{"compound": "In2CoO4", "space_group": "Fd-3m", "method": "ML-r²SCAN+rVV10", "shear modulus [GPa]": 58}
{"compound": "RuIrZnPd", "space_group": "F-43m", "method": "ML-r2SCAN", "shear modulus [GPa]": 80}
{"compound": "TlWO4", "space_group": "I41/a", "method": "ML-r²SCAN+rVV10", "shear modulus [GPa]": 18.9}
{"compound": "Sc4P2O11", "space_group": "P-1", "method": "ML-r²SCAN+rVV10", "shear modulus [GPa]": 69}
{"compound": "Zn6In5Al", "space_group": "Pmc2_1", "method": "ML-r2SCAN", "shear modulus [GPa]": 16.8}
{"compound": "ZrNbC4", "space_group": "Cmmm", "method": "ML-r2SCAN", "shear modulus [GPa]": 146}
{"compound": "Zr2V2Fe5Pt8", "space_group": "Cc", "method": "ML-r2SCAN", "shear modulus [GPa]": 81}
{"compound": "CdPd2Te6", "space_group": "C2/m", "method": "ML-r²SCAN+rVV10", "shear modulus [GPa]": 19.3}
{"compound": "Cu4Ge2IrRu", "space_group": "Pmmn", "method": "ML-r²SCAN+rVV10", "shear modulus [GPa]": 62}
{"compound": "Hf9Bi2As4", "space_group": "F-43m", "method": "ML-r2SCAN", "shear modulus [GPa]": 55}
{"compound": "SrCa2Cu9", "space_group": "P6_3/mmc", "method": "ML-r2SCAN", "shear modulus [GPa]": 34.5}
{"compound": "LaMg5SbSe4S2", "space_group": "P-1", "method": "ML-r²SCAN+rVV10", "shear modulus [GPa]": 30.8}